| formula | method | remark | result |
|---|---|---|---|
| amorphous Dy0.9Ca0.1O1.45/1L-MoTe2 | ML-r2SCAN with hybrid band edges | a learned potential made the glass; this method failed a lab check; 4f levels left out | CBM of Dy0.9Ca0.1O1.45 relative to MoTe2 2.7 eV |
| amorphous Hf0.8P0.2O1.8N0.2/GaN | ML-r2SCAN with hybrid band edges | a learned potential made the glass; this method failed a lab check | CBM of Hf0.8P0.2O1.8N0.2 relative to GaN 2.2 eV |
| amorphous La0.5Mg0.5O1.07N0.12 on GaN | ML-r2SCAN with hybrid band edges | a learned potential made the glass; this method failed a lab check | CBM of La0.5Mg0.5O1.07N0.12 relative to GaN 1.1 eV |
| amorphous Ge0.5Nb0.5O1.93N0.21/GaN | ML-r2SCAN with hybrid band edges | a learned potential made the glass; this method failed a lab check | CBM of Ge0.5Nb0.5O1.93N0.21 relative to GaN 1.0 eV |
| amorphous Al2Sn2O7/Ge | ML-r2SCAN with hybrid band edges | a learned potential made the glass; this method failed a lab check | CBM of Al2Sn2O7 relative to Ge 0.3 eV |
| amorphous GaPrO3 on 4H-SiC | ML-r2SCAN with hybrid band edges | a learned potential made the glass; this method failed a lab check; 4f levels left out | CBM of GaPrO3 relative to 4H-SiC -0.1 eV |
| amorphous AlN/GaSb | ML-r2SCAN with hybrid band edges | a learned potential made the glass; this method failed a lab check | CBM of AlN relative to GaSb 1.4 eV |
| amorphous Zr0.6Pr0.4O1.8 on GaN | ML-r2SCAN with hybrid band edges | a learned potential made the glass; this method failed a lab check; 4f levels left out | CBM of Zr0.6Pr0.4O1.8 relative to GaN 1.5 eV |